Approximate values: calculated results with some random noise added.

[approximate r²SCAN] The lowest energy found at a separation of 3.85 Å relative to the nearest-neighbor pair (charge state -2) for the Mg–Mg complex (MgAl–MgAl) in corundum (Al2O3) is -0.24 eV.
This section concerns GeS (001)/rhombohedral GeTe (11-20), whose ideal work of separation in approximate r²SCAN+rVV10 is about 0.6 J/m^2.
Applied to the Al0.0625In0.9375As/Hg0.5Mg0.5S0.25Se0.4375Te0.3125 heterojunction grown on GaSb(110), approximate HSE06 + SOC gives the valence band discontinuity ΔE_v (positive if higher in In0.9375Al0.0625As) as about 0.8 eV.
Within the approximate HSE approximation, the binding energy of the complex (> 0 is attractive) for neutral pair from neutral constituents for the vacancy–As complex (VO–AsSi) in alpha-quartz SiO2 (P3221) takes the value about 2.0 eV.
Based on approximate HSE, the binding energy of the complex (> 0 is attractive) for Fermi level at the valence band maximum for the B–B complex (BC–BC) in 4H-SiC is estimated at about 1.2 eV.
Note that the approximate r²SCAN highest transition-state energy among solute hops for the Ge–vacancy pair moving on the La sublattice in hexagonal La2O3 (q=-2) (remark: The lowest form's or the saddle's largest moves, in the smaller cell and then in HSE06, add up to over 0.8 Å, so HSE06's value is less sure) is about 1.64 eV.
Approximate r²SCAN+rVV10 with HSE06 band edges valence band discontinuity ΔE_v (positive if higher in La2Si2O7) for La2Si2O7 (001) grown on PrAlO3 (10-11) (remark: 4f levels left out): about -0.60 eV.
